According to ML-r2SCAN+U+rVV10, SrMnO2Cl (space group Amm2) has an estimated band gap of 2.62 eV. At the ML-r2SCAN with HSE06 band edges level, In2AsP (001) with a ZrAl3 overlayer (remark: this method failed a lab check) shows an electron barrier of -0.14 eV. At the ML-r2SCAN meta-GGA level, CuSrSeF (space group P4/nmm) shows an estimated band gap of 1.79 eV. At the ML-r2SCAN with hybrid band edges level, an a-InPO3/GaN gate stack (remark: a learned potential made the glass; this method failed a lab check) shows an electron barrier of 1.03 eV. At the ML-r2SCAN+rVV10 with HSE06 band edges level, cubic PbSe (110) with a cubic ZnSe (110) overlayer shows a valence offset (film less substrate) of -0.76 eV. According to ML-r2SCAN+rVV10, KDy3Se4 (space group P63/mmc) has a plasma frequency of 3.19 eV. According to ML-DFT-LDA, the (10-10) surface plane of BNb11C12 (space group R32) has a work function of 4.16 eV. At the ML-r2SCAN meta-GGA level, the (111) surface plane of Ru7MoSn2Sc2 (space group P-4) shows a work function of 4.07 eV.